Machine-learning estimates, not calculations

[ML-estimated r2SCAN+rVV10] hexagonal Zr3Al3C5 (0001) on a hexagonal V2AlC (10-10) substrate: W_sep = 1.84 J m-2
[ML-estimated r2SCAN+rVV10] B2 NdZn (100) on a fcc Cu (100) substrate: W_sep = 2.92 J m-2